ML-r²SCAN+rVV10 gives Al2SeO2 in Cmmm a mass density of 3.98 g/cm3. ML-r²SCAN predicts that La3Lu5O12 in I212121 has an effective longitudinal optical phonon frequency of 65.5 meV. ML-r²SCAN+U+rVV10 predicts that Mo3VCs9Br15Cl9 in P-4 has an electron effective mass m_e* along the c direction of 9.8 m0. ML-r²SCAN gives CaFe10GePd8 in R-3m a smallest eigenvalue of the unscreened plasma frequency tensor of 3.34 eV. ML-r²SCAN+rVV10 and r²SCAN gives Ga2ZnTe2Se2 in P1 a m* (hole polaron) of 0.39 m0. ML-r²SCAN+rVV10 with HSE06 band edges gives the MgAg(100)/SrS2(100) interface (remark: this method failed a lab check) a hole injection barrier of 1.24 eV. ML-r²SCAN shifted to the HSE06 gap gives Mo2Sr5N7 in P-1 an absorption coefficient at 589 nm from direct transitions of 0.2 per μm. ML-r²SCAN gives Rh3IrCo2Hf3Sr3 in P-1 a width of the hyperbolic region of 0.000 eV.